As2CrFeO8 (P2_1/m, monoclinic) by ML-r2SCAN+U and HSE06 → highest polar LO phonon frequency 970 cm⁻¹
Be4AlC2N (P3m1) by ML-r²SCAN → highest polar LO phonon frequency 1055 cm⁻¹